Properties predicted by machine learning for possibly hypothetical materials:

[ML-r2SCAN] orthorhombic CaScCF (Pnma): total infrared intensity = 4882 km/mol
[ML-r2SCAN+rVV10] rhombohedral Y₈Si₃BiTe₄ (R3̄m): worst-axis ρ_0λ = 49.6 ×10⁻¹⁶ Ω m²
[ML-r2SCAN+rVV10] amorphous In64Zn24Cu12 oxide (remark: a learned potential made the glass): average coordination number of the cations = 5.16
[ML-r2SCAN+rVV10] K5Mn2S13 (Cm): vibrational energy at 0 K = 36.0 meV per atom
[ML-r2SCAN+rVV10 with HSE06 band edges] BaTe (Fm-3m), interstitial H, in the growth that favours it most (remark: further charges may be stable): formation energy at the VBM for charge state -1 = 3.27 eV
[ML-r2SCAN+rVV10] trigonal Ca₂Al₂Se₂S₃ (P3̄m1): vib. free energy (100 K) = 38.6 meV per atom
[ML-r2SCAN] orthorhombic ZnCrO₄ (Cmcm), (112) slab: height of occupied surface states above the valence-band maximum (VBM) = 0.244 eV
[ML-r2SCAN] rhombohedral Pu₄Te₃ (R3̄m): universal anisotropic index = 0.91
[ML-r2SCAN] orthorhombic Ca₂Y₇As₆C₂ (Cmcm): DOS at the Fermi level = 0.262 per eV per atom
[ML-HSE06+SOC] AlAs0.875Sb0.125/AlAs on In0.125Al0.875As(001): predicted energy gap of AlAs = 1.92 eV
[ML-r2SCAN] orthorhombic BaZn₂WN₄ (Pmn2₁): band gap pressure coefficient = 16 meV/GPa
[ML-r2SCAN+rVV10] Ca5Sb3Cl (I4/mcm), at 300 K: C_V = 1.34 MJ/(m³ K)